Al$_2$Ca [Imma] by ML-r2SCAN -> modulus of rigidity 44 GPa
Immm V3B4(001) on R-3c Al2O3(01-12) by ML-r2SCAN+rVV10 (remark: this method failed a lab check) -> interface separation energy 2.2 J m-2
Co$_5$CuLi$_8$KSi$_5$O$_{20}$ [Pc] by ML-r2SCAN+U+rVV10 (remark: without LO-TO splitting) -> maximum zone-center phonon frequency (no LO-TO splitting) 1012 1/cm
Ag$_4$GaScY$_2$S$_8$ [P1] by ML-r2SCAN -> hole eff. mass 0.8 m_0
Ti2WSO10 [P21], at 300 K by ML-r2SCAN+U -> κ$_L$ (isotopically pure) 2.1 W m⁻¹ K⁻¹
In$_5$Pd [I4/mcm] by ML-r2SCAN (remark: without LO-TO splitting) -> maximum zone-center phonon frequency (no LO-TO splitting) 180 1/cm
InGa2 [Pmm2], (011) surface by ML-r2SCAN+D4 -> surface energy σ 0.5 J m-2
trigonal SnS$_2$(0001)/monoclinic Al$_2$O$_3$(100) heterojunction by ML-r2SCAN+rVV10 with HSE06 band edges -> E$_v$(SnS$_2$) - E$_v$(Al$_2$O$_3$) 0.6 eV